Formula & Space group & Method & Log moment slope with log volume \\
\hline
LuNiSn$_{2}$ & No. 62 & ML-DFT (r2SCAN) & 2.06 \\
YMg$_{2}$Cu$_{3}$ & No. 194 & ML-DFT (r2SCAN) & 0.66 \\
PbCu2F9 & I-4 & ML-DFT (r2SCAN) & 0.00 \\
HfZrCuZn & No. 216 & ML-DFT (r2SCAN) & 1.27 \\
Sb$_{2}$MoF$_{8}$ & No. 2 & ML-r2SCAN+U+rVV10 & -0.02 \\
TaCo$_{4}$Sn$_{4}$ & No. 137 & ML-DFT (r2SCAN) & 2.53 \\
BaCoGe2 & Cmcm & ML-DFT (r2SCAN) & 1.85 \\